# Values estimated by a neural network for possibly hypothetical materials

Formula & Theory & Remark & Dielectric constant κ (static) \\
\hline
amorphous Bi$_{0.85}$Y$_{0.15}$O$_{x}$N$_{y}$ (N/(N+O) = 0.38) & ML-r2SCAN meta-GGA & a learned potential made the glass & 26 \\